Surrogate-model predictions

[estimated HSE06] beta-gallium oxide (No. 12), pair made of a vacant Ga site and a Sc atom occupying a Ga lattice site (remark: shallow levels aren't counted): transition level above valence band (+1/0) = 1.2 eV